Learned estimates of DFT results (not first-principles results).

| Crystal | Symmetry | Case | Method | Surface energy [J/m²] |
|---|---|---|---|---|
| I4 In1 K1(0 1 0) surface | P2_1/c, No. 14 | - | ML-r2SCAN+rVV10 | 0.13 |
| Cs1 Mo2 O6(0 1 0) surface | Cmmm, No. 65 | - | ML-r2SCAN | 0.26 |
| YAu2Te3 | C2/m | (001) surface | ML-r2SCAN | 0.15 |
| Ba1 Ca1 Fe1 Nb1 O6(-1 1 1) surface | P1, No. 1 | - | ML-r2SCAN | 1.09 |
| Ba6Au2N | P21/c | (100) surface | ML-r2SCAN | 0.33 |
| Bi1 N1 Te4(2 0 -1) surface | C2/m, No. 12 | - | ML-r2SCAN | 0.10 |
| O4 Sr5 Te1(1 0 3) surface | I-4, No. 82 | - | ML-r2SCAN | 0.63 |
| F4 Na1 Y1(1 0 2) surface | Pnma, No. 62 | - | ML-r2SCAN | 0.64 |
| Ir1 Sn1 Y1(2 0 1) surface | Pnma, No. 62 | - | ML-r2SCAN | 1.32 |
| BaSc2RuSi | P4/nmm | (001) surface | ML-r2SCAN | 0.21 |
| Fe2 Si1(10-10) surface | P-62m, No. 189 | - | ML-r2SCAN | 2.17 |
| Ca1 Mg1 Pb1 Te4 Ti1(0 2 1) surface | Pmmm, No. 47 | - | ML-r2SCAN+rVV10 | 0.50 |